Source of all values: a machine-learned model estimating the named method's output, not calculations or measurements. Some random noise has been added.

For the Ir(111)-on-Na2O(111) (antifluorite structure) interface carrying 7.7 atoms of S per square nanometre (remark: not checked against measurements), the relaxed work of separation (cost per unit area of detaching the film, with the impurity on the more favourable face) at the estimated r2SCAN level of theory is 0.5 J/m2.
The relaxed work of separation (impurity left on the energetically preferred surface) that estimated r2SCAN assigns to Sb(0001) bonded to Ta-ended ε-Fe2N-type Ta2N(10-11) with N at an areal density of 7.8 nm^-2 in between (remark: not checked against measurements) is 0.03 J/m².
[estimated r2SCAN] The segregation energy (negative when the best interface site is more stable than a site inside the semiconductor) for interstitial N placed at the ScIr-on-Si(111) interface (remark: an idealized interface) is -2.50 eV.
For the work of separation after relaxation of a layer of Cu(111) on a substrate of TiN(001) (rock salt structure) with C impurities at 8.4e14 cm⁻² sandwiched between them (remark: this method has passed no lab check, and failed one on pairs that react), estimated r2SCAN+rVV10 yields 1.62 J/m².
For reference, the estimated r2SCAN segregation energy (dopant energy at the best interface site minus that inside the semiconductor) for Te occupying one Si site at the interface that Si(001) forms with NiGa (CsCl type) (remark: an idealized interface) is -1.55 eV.
Entry for the Cu(111)/X1 oxyorthosilicate-type La2SiO5(100) junction incorporating B at 4.8 atoms per nm² (remark: this method failed a lab check: a work of adhesion's change between two substrates): estimated r2SCAN+rVV10 separation energy per unit area (after relaxation, impurity kept on the side that minimizes the energy) = 1.39 J/m².
The estimated HSE06 binding energy (separated minus paired, all defects neutral) for the Zr adatom and substitutional Au on the W site in adjacent positions in the monolayer WS2 lattice is 6.31 eV.
Method: estimated r2SCAN; property: film-substrate work of separation (including relaxation, with the impurity remaining on the surface where it is more stable); structure: anti-rutile-type Ti2N(111) covered first with 1.2e15 P atoms per square centimetre and then with Cu(111) (remark: not checked against measurements); value: 1.4 J/m2.
Question: For C substituting for Si placed at the CaGe-on-Si(110) interface (remark: an idealized interface), what is the energy of segregation (dopant at the optimal interface site minus dopant in the semiconductor) in estimated r2SCAN? Answer: -0.46 eV.
For the relaxed work of separation for the Sb(0001)/matlockite-type LaOBr(001) boundary decorated with 0.33 ML of F (remark: not checked against measurements), the estimated r2SCAN value is 0.22 J/m2.
System: the dopant-decorated vacancy Te4V in silicon with an extra Mo atom between lattice sites attached (remark: all defects neutral); functional: estimated HSE06; incremental interstitial binding energy: 0.59 eV.
Density functional theory with estimated r2SCAN puts the minimum segregation energy (interface minus semiconductor interior, at the most favourable site) for Sn at a site normally held by Si where CoSi2 meets Si(110) (remark: an idealized interface) at -0.10 eV.
We report the estimated r2SCAN+rVV10 relaxed work of separation for the Ta(110)/rhombohedral trifluoride-type AlF3(10-10) junction incorporating a sheet density of 1.2e15 B atoms per cm² (remark: this method failed a lab check: a work of adhesion's change between two substrates) as 0.89 J/m².
